Surrogate-model predictions

{"formula": "interface between Mo(110) and CoSi₂(111)", "xc": "ML-predicted r2SCAN+rVV10", "remark": "this method has passed no lab check, and failed one on pairs that react", "ideal work of separation [J m-2]": 4.36}
{"formula": "Cu₃Au(111) [Pm3̄m]/Sc₃InN(100) [Pm3̄m]", "xc": "ML-predicted r2SCAN+rVV10", "ideal work of separation [J m-2]": 2.77}